Surrogate-model predictions

monoclinic Ga2O3, pair made of tungsten replacing gallium and indium replacing gallium
functional: estimated HSE
remark: shallow levels aren't counted
double donor level (2+/+) below Ec: 1.8 eV